Surrogate-model predictions

{"compound": "P63/mmc Re(10-10) on I41md NbAs(001)", "method": "ML-predicted r2SCAN+rVV10", "separation work [J/m²]": 4.81}
{"compound": "cubic LaPt2(110)/hexagonal WC(11-20) interface", "method": "ML-predicted r2SCAN+rVV10", "separation work [J/m²]": 3.54}
{"compound": "cubic GaAs(110)/scheelite-type SrZnF4(001) interface", "method": "ML-predicted r2SCAN+rVV10", "separation work [J/m²]": 0.79}
{"compound": "TiSi2(010) (Cmcm)/body-centered tetragonal In(110) interface", "method": "ML-predicted r2SCAN+rVV10", "separation work [J/m²]": 1.86}
{"compound": "rhombohedral RbHoSe2(10-11)/orthorhombic MgGeN2(100) interface", "method": "ML-predicted r2SCAN+rVV10", "separation work [J/m²]": 0.79}
{"compound": "cubic LiZn(110)/C40 NbGe2(10-10) interface", "method": "ML-predicted r2SCAN+rVV10", "separation work [J/m²]": 2.09}
{"compound": "WC-type MoP(10-10)/rhombohedral NaHF2(01-12) interface", "method": "ML-predicted r2SCAN+rVV10", "remark": "this method failed a lab check: work of separation", "separation work [J/m²]": 0.19}
{"compound": "tetragonal Fe2B(211)/trigonal CaZn2As2(10-11) interface", "method": "ML-predicted r2SCAN+rVV10", "remark": "this method failed a lab check: work of separation", "separation work [J/m²]": 1.29}